These calculated values have been blurred a little, so none is exact

A Mg atom occupying a Ga lattice site next to a H interstitial defect (Mg(Ga)–H(i)) in GaN (gallium nitride) was studied in approximate HSE, where its association energy (energy cost of separating the pair) for neutral pair from neutral constituents equals 3.76 eV.

Within approximate HSE, Hf vacancy in monoclinic HfO2 in P21/c (remark: the host may rearrange around v_Hf(0); the host may rearrange around v_Hf(-1)) is found to have a (0/−) CTL above the VBM of 1.54 eV.